| compound | space group | functional | piezoelectric coefficient d33 maximized over crystal orientation [pC/N] |
|---|---|---|---|
| InCoO₂S | Cmc2₁ | ML-r²SCAN | 6.9 |